Estimated by a model fitted to DFT

Cmcm VB (010) with a Pm-3m ZrRu (100) overlayer / estimated r²SCAN+rVV10 / W_sep: 5.45 J m⁻²
Fm-3m LiF (100) with a Fd-3m Co3O4 (100) overlayer / estimated r²SCAN+rVV10 / W_sep: 0.84 J m⁻²
P42/nmc HgI2 (001) with a Fd-3m ZrW2 (100) overlayer / estimated r²SCAN+rVV10 (remark: this method failed a lab check: work of separation) / W_sep: 2.26 J m⁻²
P63/mcm Zr5Al3C (0001) with a P4/mmm CoPt (100) overlayer / estimated r²SCAN+rVV10 / W_sep: 4.44 J m⁻²
F-43m InP (110) with a Pm-3m PdCu3 (110) overlayer / estimated r²SCAN+rVV10 (remark: this method failed a lab check: work of separation) / W_sep: 2.05 J m⁻²
Na(110) on Li2CO3(001) (zabuyelite structure) / estimated r²SCAN+rVV10 (remark: this method failed a lab check: a work of adhesion's change between two substrates) / W_sep: 0.44 J m⁻²
F-43m TiNiSn (110) with a P3m1 CuScS2 (11-20) overlayer / estimated r²SCAN+rVV10 / W_sep: 1.68 J m⁻²
P-3m1 Ge2As2Te5 (0001) with a P63/mmc ScTe (10-13) overlayer / estimated r²SCAN+rVV10 (remark: this method failed a lab check: work of separation) / W_sep: 1.57 J m⁻²
P-4m2 AlInAs2(001) [zincblende (100)] on P4/nmm SrTiN2(001) / estimated r²SCAN+rVV10 / W_sep: 0.88 J m⁻²
Fm-3m ScSe (100) with a Pm-3m NdHg (111) overlayer / estimated r²SCAN+rVV10 / W_sep: 1.16 J m⁻²
F-43m BeTe (110) with a Pnma NiSi (001) overlayer / estimated r²SCAN+rVV10 (remark: this method failed a lab check: work of separation) / W_sep: 0.97 J m⁻²
Fm-3m YSe (100) with a Pa-3 CuS2 (100) overlayer / estimated r²SCAN+rVV10 / W_sep: 2.02 J m⁻²